Calculated results with some random noise added

formula	space group	system	theory	remark	result
wurtzite aluminium nitride	P6₃mc	pair made of a substitutional O impurity at the N site and a substitutional Ca impurity at the Al site	approximate HSE06 hybrid DFT	-	binding energy (positive if they attract) (between neutral defects) 5.38 eV
alpha-quartz silicon dioxide	-	pair made of Li in an interstitial position and a substitutional Ge impurity at the Si site	approximate HSE06 hybrid DFT	the host may rearrange around Li_i(-1)	binding energy (positive if they attract) (Ge_Si(0) + Li_i(-1) → Ge_Si–Li_i(-1)) 2.89 eV
monoclinic hafnium dioxide	P2₁/c	pair made of a substitutional F impurity at the O site and a substitutional C impurity at the O site	approximate HSE06 hybrid DFT	-	binding energy (positive if they attract) (C_O(+3) + F_O(+1) → C_O–F_O(+4)) -0.64 eV
β-gallia	-	pair made of a substitutional Sn impurity at the Ga site and a substitutional C impurity at the O site	approximate HSE06 hybrid DFT	-	binding energy (positive if they attract) (C_O(-2) + Sn_Ga(+1) → C_O–Sn_Ga(-1)) 1.29 eV
cubic boron monoarsenide	-	pair made of an As-site vacancy and a substitutional C impurity at the As site	approximate HSE06 hybrid DFT	C_As–v_As(0) can rearrange into a lower defect; v_As(0) can rearrange into a lower defect	binding energy (positive if they attract) (between neutral defects) 1.9 eV
rutile titania	P4₂/mnm	pair made of a substitutional Ga impurity at the Ti site and a substitutional Al impurity at the Ti site	approximate HSE06 hybrid DFT	sensitive to the host's soft mode; the host may rearrange around Al_Ti–Ga_Ti(+1)	binding energy (positive if they attract) (Al_Ti(+1) + Ga_Ti(0) → Al_Ti–Ga_Ti(+1)) 1.15 eV
hexagonal boron nitride	-	pair made of antisite N on the B sublattice and antisite N on the B sublattice	approximate HSE06 hybrid DFT	the host may rearrange around N_B–N_B(-1); the host may rearrange around N_B(-1)	binding energy (positive if they attract) (Fermi level at the conduction band's bottom) -0.15 eV
α-Al2O3	R-3c	F on O's site next to a vacancy of Al	approximate HSE06 hybrid DFT	the host may rearrange around F_O–v_Al(+2); the host may rearrange around v_Al(+1); v_Al can rearrange into a lower defect	binding energy (positive if they attract) (F_O(+1) + v_Al(+1) → F_O–v_Al(+2)) 1.02 eV